At the ML-r2SCAN+rVV10 with HSE06 band edges level, Sb(0001) in contact with Ca-ended CaZrO3(010) (orthorhombic perovskite structure) shows an electron barrier of 3.28 eV.
At the ML-DFT (r2SCAN) level, ZrFe4Sn2 [P42/mnm, No. 136] shows a predicted band gap of 0.00 eV.
According to ML-DFT (r2SCAN), Ta3Pd3Ga2 [P63/mcm] has an energy of formation of -0.33 eV/atom.
At the ML-HSE06 + spin-orbit coupling level, the InxGa1−xAs (x = 0.6875)/InxAl1−xAs (x = 0.3125) interface on InAs0.25P0.75(001) (remark: this method failed a lab check) shows a hole barrier from the first layer into the second of 0.26 eV.